# Properties predicted by machine learning for known or invented materials (not calculations)

Crystal; Functional; Remark; Result
a-Al0.7Ge0.3O1.65/4H-SiC gate stack; ML-r2SCAN with hybrid band edges; "a learned potential made the glass; this method failed a lab check"; conduction band discontinuity (Al0.7Ge0.3O1.65 minus 4H-SiC) 0.5 eV
a-Ge0.5Ta0.5O1.37N0.59/GaN gate stack; ML-r2SCAN with hybrid band edges; "a learned potential made the glass; this method failed a lab check"; conduction band discontinuity (Ge0.5Ta0.5O1.37N0.59 minus GaN) 0.9 eV
amorphous Nd0.6La0.4O1.5 on monolayer MoS2; ML-r2SCAN with hybrid band edges; "a learned potential made the glass; this method failed a lab check; 4f levels left out"; conduction band discontinuity (Nd0.6La0.4O1.5 minus MoS2) 3.6 eV
amorphous LuYO3 on InGaAs2; ML-r2SCAN with hybrid band edges; "a learned potential made the glass; this method failed a lab check"; conduction band discontinuity (LuYO3 minus InGaAs2) 2.6 eV